Surrogate-model predictions

4H-silicon carbide, vanadium incorporated on the carbon sublattice complexed with a silicon vacancy defect; ML-predicted HSE (remark: shallow levels aren't counted); (+2/+1) double donor level above the valence band 0.2 eV
monoclinic HfO2 (space group P21/c), Sr on Hf's site next to interstitial K; surrogate HSE (remark: shallow levels aren't counted); (+2/+1) double donor level above the valence band 0.31 eV